Machine-learning estimates, not calculations

At the ML-predicted r2SCAN level, Nb migration by the interstitial mechanism in SiC (P63mc) (4H, charge 0) shows a migration enthalpy of 2.33 eV.